Estimates for ideal, clean interfaces

ML-predicted r²SCAN+rVV10 predicts that I4/mmm In(101) on I-42d ZnSnAs2(101) (remark: this method failed a lab check: work of separation) has a work of separation W_sep of 0.86 J/m^2.
ML-predicted r²SCAN+rVV10 gives the trigonal V₆C₅ (0001)/trigonal HfSe₂ (0001) interface (remark: this method failed a lab check: work of separation) a work of separation W_sep of 0.32 J/m^2.
ML-predicted r²SCAN+rVV10 gives Pnnm PtGe2(101) on Fm-3m Mg2Ge(110) (remark: this method failed a lab check: work of separation) a work of separation W_sep of 1.81 J/m^2.
ML-predicted r²SCAN+rVV10 gives the cubic Mo₃Ga (111)/hexagonal YGa₂ (11-20) interface a work of separation W_sep of 3.69 J/m^2.
ML-predicted r²SCAN+rVV10 predicts that Fm-3m RbH(110) on Fm-3m CaS(100) has a work of separation W_sep of 0.45 J/m^2.
ML-predicted r²SCAN+rVV10 predicts that the rhombohedral AgScO₂ (0001)/orthorhombic SrZnO₂ (001) interface has a work of separation W_sep of 1.35 J/m^2.
ML-predicted r²SCAN+rVV10 predicts that the cubic ScSe (100)/tetragonal BaWO₄ (112) interface (remark: this method failed a lab check: work of separation) has a work of separation W_sep of 0.82 J/m^2.
ML-predicted r²SCAN+rVV10 gives Pm-3m PdCu3(110) on Cmcm TiSi2(010) a work of separation W_sep of 3.96 J/m^2.
ML-predicted r²SCAN+rVV10 predicts that Fm-3m ScN(100) on F-43m CdS(110) has a work of separation W_sep of 0.54 J/m^2.
ML-predicted r²SCAN+rVV10 predicts that the orthorhombic Y₃Ge₄ (001)/orthorhombic BaCu₂Se₂ (100) interface (remark: this method failed a lab check: work of separation) has a work of separation W_sep of 2.29 J/m^2.
ML-predicted r²SCAN+rVV10 predicts that the monoclinic LuNbO₄ (22-1)/cubic Si (111) interface has a work of separation W_sep of 1.9 J/m^2.
ML-predicted r²SCAN+rVV10 predicts that the interface between Cd (0001) and ThO₂ (111) (remark: this method failed a lab check: a work of adhesion's change between two substrates) has a work of separation W_sep of 0.48 J/m^2.
ML-predicted r²SCAN+rVV10 predicts that the tetragonal InGaSb₂ (112) [zincblende (110)]/ferroelectric orthorhombic HfO₂ (110) interface has a work of separation W_sep of 0.54 J/m^2.
ML-predicted r²SCAN+rVV10 gives the cubic AcH₂ (111)/zinc-blende AlSb (111)A interface (remark: this method failed a lab check: work of separation) a work of separation W_sep of 1.5 J/m^2.
ML-predicted r²SCAN+rVV10 predicts that the cubic NiAl (110)/tetragonal BaTiO₃ (110) interface (remark: this method failed a lab check: work of separation) has a work of separation W_sep of 1.34 J/m^2.
ML-predicted r²SCAN+rVV10 gives P63mc MoN(10-10) on I41/amd Mg2NF(001) (remark: this method failed a lab check: work of separation) a work of separation W_sep of 1.86 J/m^2.